Values estimated by a neural network for possibly hypothetical materials (not calculations):

ML-r²SCAN run on ScPd₂ intermetallic (I4/mmm, #139), (110) slab finished: r²SCAN ΔE_ads(H) = -0.53 eV
ML-r²SCAN run on cobalt ruthenium aluminum carbide Co₂RuAlC (P4/mmm, #123), (211) slab finished: r²SCAN ΔE_ads(N) = -0.88 eV
ML-r²SCAN run on ScZr₂Pt intermetallic (Cmcm, #63), (010) slab finished: r²SCAN ΔE_ads(O) = -3.29 eV
ML-RPBE run on Dy2Ho2Ir3 (R-3m), (0001) surface finished: adsorption energy of CO calculated with the RPBE functional = -1.78 eV